According to ML-r2SCAN, La₂ScZn₁₈In₆ (space group I4̄3m) has an ω_p of 3.76 eV.
According to ML-r²SCAN+rVV10 with HSE06 band edges, the rutile-type MgF₂(110)/Au(001) interface has an electron Schottky barrier of 3.39 eV.
According to ML-r²SCAN+rVV10, the (110) surface plane of ordered CaSe₀.₅Te₀.₅ (space group P4̄m2) has an ionization energy of 5.46 eV.
At the ML-HSE06 level, La₂HfN₂S₂ (space group I4/mmm) shows a high-frequency relative permittivity of 7.48.
According to ML-r²SCANh, Cs4RbAu5 (space group I4/m) has a formation energy per atom of -0.30 eV/atom.
According to ML-HSE06 with spin–orbit coupling, the Al₀.₂₅In₀.₇₅P/In₀.₆₂₅Al₀.₃₇₅As₀.₆₈₇₅Sb₀.₃₁₂₅ interface, pseudomorphic on In₀.₈₇₅Al₀.₁₂₅P(001) (remark: this method failed a lab check) has a ΔE_v (In₀.₇₅Al₀.₂₅P relative to In₀.₆₂₅Al₀.₃₇₅As₀.₆₈₇₅Sb₀.₃₁₂₅) of -0.90 eV.
At the ML-r²SCAN with HSE06 band edges level, an AuSn contact to GaN(101̄0) (remark: this method failed a lab check) shows an electron Schottky barrier of 1.02 eV.
At the ML-r2SCAN level, Sm₁₇Ni₆MnO₃₆ (space group P1) shows a formation energy per atom of -3.07 eV/atom.